These calculated values have been blurred a little, so none is exact

According to approximate HSE06, B on Ge's site next to Si on Ge's site in Ge-I has a neutral-state association energy of -0.45 eV.